Estimates, from a fitted model

Table. ML-estimated Debye temperature [K].
Ge₂PdPr: 290
Rb<sub>3</sub>VF<sub>7</sub>: 240
Ba<sub>5</sub>In<sub>3.2</sub>Zn<sub>0.8</sub>Bi<sub>5</sub> (space group P4nc): 140
Ta2GeC: 350
ScCo2B2C: 580
BaCoSi<sub>3</sub>: 400
Sr<sub>3</sub>In<sub>2</sub>P<sub>4</sub>: 280
P<sub>0.2</sub>As<sub>0.8</sub>: 240